Neural-network predictions for possibly hypothetical materials (not first-principles results).

* Tm2GaSi3 [Imm2]: ML-r²SCAN+rVV10, quasi-harmonic to first order mean linear thermal expansion coefficient at 300 K from r2SCAN 12.3 ppm/K
* HfO48Si15Ti8 [P1]: ML-r²SCAN, quasi-harmonic to first order mean linear thermal expansion coefficient at 300 K from r2SCAN 2.4 ppm/K
* intermetallic NbIr2 [Immm]: ML-r²SCAN, quasi-harmonic to first order mean linear thermal expansion coefficient at 300 K from r2SCAN 6.8 ppm/K
* strontium yttrium bismuth oxide (Sr3YBiO6) [R-3c]: ML-r²SCAN average linear thermal expansion coefficient at 300 K 12.6 ppm/K
* In2MoO9S [Cm]: ML-r²SCAN, quasi-harmonic to first order mean linear thermal expansion coefficient at 300 K from r2SCAN 8.7 ppm/K
* NaYAs [P21/m]: ML-r²SCAN, quasi-harmonic to first order mean linear thermal expansion coefficient at 300 K from r2SCAN 19.3 ppm/K
* cobalt palladium gallium sulfide (Co2Pd5GaS2) [I4/mmm]: ML-r²SCAN+rVV10 average linear thermal expansion coefficient at 300 K 13.2 ppm/K
* O3STe2 [P2_1]: ML-r²SCAN, quasi-harmonic to first order mean linear thermal expansion coefficient at 300 K from r2SCAN 19.2 ppm/K
* tungsten silicide (W5Si3) [P6_3mc]: ML-r²SCAN average linear thermal expansion coefficient at 300 K 6.1 ppm/K
* Cs3KLi2Fe2F12 [R3m]: ML-r²SCAN, quasi-harmonic to first order mean linear thermal expansion coefficient at 300 K from r2SCAN 35.8 ppm/K
* scandium cobalt germanide (Sc6Co18Ge11) [Immm]: ML-r²SCAN, quasi-harmonic to first order mean linear thermal expansion coefficient at 300 K from r2SCAN 11.3 ppm/K
* AsGeSiTe [Pca2_1]: ML-r²SCAN+rVV10, quasi-harmonic to first order mean linear thermal expansion coefficient at 300 K from r2SCAN 11.5 ppm/K
* Be3La4O24Sn3Te3 [P2_1/c]: ML-r²SCAN average linear thermal expansion coefficient at 300 K 5.1 ppm/K
* LaMo3HC4 [I4mm]: ML-r²SCAN, quasi-harmonic to first order mean linear thermal expansion coefficient at 300 K from r2SCAN 6.0 ppm/K
* AcGeO3 [R-3c]: ML-r²SCAN+U average linear thermal expansion coefficient at 300 K 12.0 ppm/K
* strontium gallium oxide (SrGa3O5) [C222_1]: ML-r²SCAN average linear thermal expansion coefficient at 300 K 7.9 ppm/K
* yttrium indium selenide (Y2InSe) [R-3m]: ML-r²SCAN, quasi-harmonic to first order mean linear thermal expansion coefficient at 300 K from r2SCAN 11.8 ppm/K
* ZrVCo4 [F-43m]: ML-r²SCAN, quasi-harmonic to first order mean linear thermal expansion coefficient at 300 K from r2SCAN 10.2 ppm/K
* intermetallic Zr9In2Sn [I-42m]: ML-r²SCAN, quasi-harmonic to first order mean linear thermal expansion coefficient at 300 K from r2SCAN 8.6 ppm/K
* Cd2HgS16Sb4W4 [P-1]: ML-r²SCAN, quasi-harmonic to first order mean linear thermal expansion coefficient at 300 K from r2SCAN 10.3 ppm/K
* intermetallic TiNi3 [Pm-3m]: ML-r²SCAN average linear thermal expansion coefficient at 300 K 9.9 ppm/K
* B3C4Sn [Cmm2]: ML-r²SCAN+rVV10, quasi-harmonic to first order mean linear thermal expansion coefficient at 300 K from r2SCAN 3.6 ppm/K
* As2Li8Te [Immm]: ML-r²SCAN average linear thermal expansion coefficient at 300 K 28.1 ppm/K
* Ba3Ge3Si2Zr3 [P4/mbm]: ML-r²SCAN average linear thermal expansion coefficient at 300 K 11.6 ppm/K
* intermetallic AuAlBi [P4/nmm]: ML-r²SCAN, quasi-harmonic to first order mean linear thermal expansion coefficient at 300 K from r2SCAN 15.9 ppm/K
* manganese zinc bismuth boride (Mn5Zn9Bi6B10) [P4/mbm]: ML-r²SCAN, quasi-harmonic to first order mean linear thermal expansion coefficient at 300 K from r2SCAN 14.9 ppm/K
* ordered K2Ba0.875Sr0.125O2 [P-3m1]: ML-r²SCAN, quasi-harmonic to first order mean linear thermal expansion coefficient at 300 K from r2SCAN 21.9 ppm/K
* iron iridium silicide (Fe2IrSi) [Fm-3m]: ML-r²SCAN average linear thermal expansion coefficient at 300 K 10.3 ppm/K
* Nb12GaSn3 [C2/m]: ML-r²SCAN average linear thermal expansion coefficient at 300 K 7.9 ppm/K
* zinc iron nickel germanide (Zn5Fe4Ni6Ge5) [P4/mmm]: ML-r²SCAN average linear thermal expansion coefficient at 300 K 16.0 ppm/K
* Sb2SiSn2Ta [C2]: ML-r²SCAN average linear thermal expansion coefficient at 300 K 9.4 ppm/K
* Ba4IrNaO7Y [Amm2]: ML-r²SCAN average linear thermal expansion coefficient at 300 K 12.6 ppm/K